Estimated by a model fitted to DFT

Zr2InN(0001) on top of Nb3S4(11-20) by ML-r2SCAN+rVV10 → work of separation W_sep 2.8 J/m^2
Lu(10-10) on top of AlGa3N4(010) [wurtzite (11-20)] by ML-r2SCAN+rVV10 (remark: this method failed a lab check: work of separation) → work of separation W_sep 3.1 J/m^2
P63/mmc NiSb(10-10) on P4/mmm Ca3BN3(110) by ML-r2SCAN+rVV10 (remark: this method failed a lab check: work of separation) → work of separation W_sep 1.2 J/m^2
Ru(10-10) on top of TlInSe2(100) by ML-r2SCAN+rVV10 (remark: this method failed a lab check: work of separation) → work of separation W_sep 1.9 J/m^2
TiO2(100) [P4_2/mnm] on top of CuBSe2(101) by ML-r2SCAN+rVV10 → work of separation W_sep 0.7 J/m^2
Ni2In3(01-11) on top of In(110) by ML-r2SCAN+rVV10 → work of separation W_sep 1.7 J/m^2
WB2(0001) on top of HfO2(010) [Pbca] by ML-r2SCAN+rVV10 (remark: this method failed a lab check: work of separation) → work of separation W_sep 2.6 J/m^2
Hf3Si2(110) on top of Pt(111) by ML-r2SCAN+rVV10 → work of separation W_sep 6.3 J/m^2
Fm-3m Ir(100) on Immm RbO(011) by ML-r2SCAN+rVV10 (remark: this method failed a lab check: work of separation) → work of separation W_sep 0.7 J/m^2
TaTe4(100) on top of SiO2(100) [P4_12_12] by ML-r2SCAN+rVV10 (remark: this method failed a lab check: work of separation) → work of separation W_sep 1 J/m^2
Sc(0001) coating on W2C(101) by ML-r2SCAN+rVV10 (remark: this method has passed no lab check, and failed one on pairs that react) → work of separation W_sep 4.4 J/m^2
CdAs2(110) on top of ZnPtF6(01-12) by ML-r2SCAN+rVV10 → work of separation W_sep 0.9 J/m^2
CuCl(111)A on top of Ar(111) by ML-r2SCAN+rVV10 → work of separation W_sep 0.1 J/m^2
Mo5Ge3(110) on top of ZrOS(110) by ML-r2SCAN+rVV10 (remark: this method failed a lab check: work of separation) → work of separation W_sep 1.6 J/m^2
Sr(001) coating on LaInO3(001) by ML-r2SCAN+rVV10 (remark: this method failed a lab check: a work of adhesion's change between two substrates) → work of separation W_sep 1.8 J/m^2
WN(10-12) on top of Cu3Sn(100) by ML-r2SCAN+rVV10 → work of separation W_sep 3.3 J/m^2